GdMgB₅O₁₀ (P2₁/c); ML-r2SCAN shifted to the HSE06 gap; zero-frequency electronic birefringence Δn(0) 0.0231
BaPbTi₂O₆ (Amm2); ML-r2SCAN shifted to the HSE06 gap; zero-frequency electronic birefringence Δn(0) 0.043
CsICl₄ (C2/c); ML-r2SCAN+rVV10 shifted to the HSE06 gap; zero-frequency electronic birefringence Δn(0) 0.34
LiCu₃O₂ (R3̄m); ML-r2SCAN shifted to the HSE06 gap; zero-frequency electronic birefringence Δn(0) 0.198
KRb₂YCl₆ (P2₁/c); ML-r2SCAN shifted to the HSE06 gap + spin-orbit coupling; zero-frequency electronic birefringence Δn(0) 0.0039
LaScO₃ (Pnma); ML-r2SCAN+rVV10 shifted to the HSE06 gap; zero-frequency electronic birefringence Δn(0) 0.036
BaGa₂Se₄ (Cc); ML-r2SCAN+rVV10 shifted to the HSE06 gap; zero-frequency electronic birefringence Δn(0) 0.088
K₁₈BiP₅ (P6̄m2); ML-r2SCAN+rVV10 shifted to the HSE06 gap; zero-frequency electronic birefringence Δn(0) 0.068
SrZnSe2 (Cc); ML-r2SCAN+rVV10 shifted to the HSE06 gap; zero-frequency electronic birefringence Δn(0) 0.067
FrAg₂As (C2/c); ML-r2SCAN+rVV10 shifted to the HSE06 gap; zero-frequency electronic birefringence Δn(0) 0.38
CaAu₂O₂ (I4₁/amd); ML-r2SCAN+rVV10 shifted to the HSE06 gap; zero-frequency electronic birefringence Δn(0) 0.082
AlI₃ (P2₁/c); ML-r2SCAN shifted to the HSE06 gap + spin-orbit coupling; zero-frequency electronic birefringence Δn(0) 0.040
Ba₃InO₃Br₃ (Pnma); ML-r2SCAN+rVV10 shifted to the HSE06 gap; zero-frequency electronic birefringence Δn(0) 0.0201
CdBaH2F2 (P4mm); ML-r2SCAN shifted to the HSE06 gap; zero-frequency electronic birefringence Δn(0) 0.036
C₂₁H₃₀AlF₆Sb (R3); ML-r2SCAN+rVV10 shifted to the HSE06 gap; zero-frequency electronic birefringence Δn(0) 0.051
NaLiY₂Te₄ (P2/m); ML-r2SCAN shifted to the HSE06 gap + spin-orbit coupling; zero-frequency electronic birefringence Δn(0) 0.124